| compound | theory | remark | electron barrier [eV] |
|---|---|---|---|
| 1L-WSi2N4/NiAl(110) interface | ML-r2SCAN+rVV10 with HSE06 band edges | this method failed a lab check | 1.64 |
| 1L-MoSi2N4/NiAl(110) interface | ML-r2SCAN+rVV10 with HSE06 band edges | this method failed a lab check | 1.02 |
| 1L-MoSi2N4/Ti2CCl2 interface | ML-r2SCAN+rVV10 with HSE06 band edges | this method failed a lab check | 1.36 |
| 1L-WS2/TiS2 interface | ML-r2SCAN+rVV10 with HSE06 band edges | this method failed a lab check | 1.90 |